ML estimates for real and hypothetical materials (not first-principles results)

Task: estimate the ML-DFT (r2SCAN) result for amorphous (La2O3)0.441(Y2O3)0.254(SiO2)0.305 (remark: a learned potential made the glass).
Answer: formation energy -3.47 eV/atom

Q: What does ML-DFT (r2SCAN) give for U5Ge4 [P1]?
A: The bulk modulus is 75 GPa.

Q: What does ML-r2SCAN+rVV10 with HSE06 band edges give for the Zr3Al3C5(0001) [P63/mmc]/AlGaAs2(100) [P-4m2] [zincblende (110)] interface (remark: this method failed a lab check)?
A: The electron barrier is 1.07 eV.

Q: What does ML-r2SCAN with HSE06 band edges give for a film of Mo2N on ZnTe(110) (remark: this method failed a lab check)?
A: The electron barrier is 1.09 eV.

Q: What does ML-r2SCAN+rVV10 with HSE06 band edges give for Sn_V in V2O3(SeO3)2 [P21/c] (in the growth that favours it most) (remark: further charges may be stable)?
A: The formation energy with Fermi level in mid gap is 2.11 eV.

Task: estimate the ML-hybrid DFT (HSE06) result for Sr2In2S5 [P1].
Answer: electronic permittivity 5.13

Task: estimate the ML-r2SCAN+rVV10 result for two-layer PtCu2Se4 (remark: this method failed a lab check).
Answer: work of separation 0.436 J/m²

Q: What does ML-r2SCAN with hybrid band edges give for InGaAs2 with an amorphous HfN0.19O1.71 overlayer (remark: a learned potential made the glass; this method failed a lab check)?
A: The electron barrier is 2.64 eV.

Task: estimate the ML-DFT (r2SCAN) result for MgSc2S4 [Cmc21].
Answer: mean lattice thermal conductivity with one isotope of each element at 300 K by the Boltzmann equation in r2SCAN 4.8 W/(m K)

Q: What does ML-DFT (r2SCAN) give for the (100) surface of Sn4GeNI [I-4]?
A: The surface energy is 0.27 J/m2.

Task: estimate the ML-DFT (r2SCAN) result for the (201) surface of CdFeSn2GeS5 [Cm] (from the bulk band edges).
Answer: ionization potential 5.02 eV

Task: estimate the ML-DFT (r2SCAN) result for amorphous HfSiO4 covered by largely disordered LuTi (remark: a learned potential made the glass; this method failed a lab check).
Answer: effective work function 3.65 eV

Q: What does ML-hybrid DFT (HSE06) give for LaPaO4 [R-3m]?
A: The estimated band gap is 4.81 eV.

Task: estimate the ML-DFT (r2SCAN) result for BaIn2SnSb4 [I-4].
Answer: formation energy -0.35 eV/atom

Task: estimate the ML-r2SCAN+rVV10 result for amorphous (B2O3)0.94(Bi2O3)0.06 (remark: a learned potential made the glass).
Answer: Young's modulus 33.4 GPa

Q: What does ML-HSE06, on the structure from r2SCAN give for Na3VO7 [P1]?
A: The electronic permittivity is 2.61.

Q: What does ML-DFT (r2SCAN) give for Th2AlGe2 [Pmn21]?
A: The shear modulus is 50 GPa.

Task: estimate the ML-DFT (r2SCAN) result for the (100) surface of AgNbO3 [Fd-3m].
Answer: ionization potential 5.93 eV

Task: estimate the ML-r2SCAN+rVV10 result for ordered Mg0.25Zn0.75S [Pm] (temperature: 300).
Answer: mean lattice thermal conductivity with one isotope of each element at 300 K by the Boltzmann equation in r2SCAN 17.8 W/(m K)

Q: What does ML-r2SCAN with HSE06 band edges give for HfPt3 on ZnO(0001) (remark: this method failed a lab check)?
A: The electron barrier is -0.52 eV.

Q: What does ML-r2SCAN+rVV10 give for SrYGaS4 [P21/m]?
A: The shear modulus is 26.5 GPa.

Task: estimate the ML-hybrid DFT (HSE06) result for GaSbS3 [Cmc21].
Answer: electronic permittivity 7.53

Task: estimate the ML-DFT (r2SCAN) result for Mg3Si6C2N4 [P-6m2].
Answer: static dielectric constant 13.6

Task: estimate the ML-r2SCAN+rVV10 result for FrLi2Ag3P2 [R-3m].
Answer: hole mass 0.42 m_e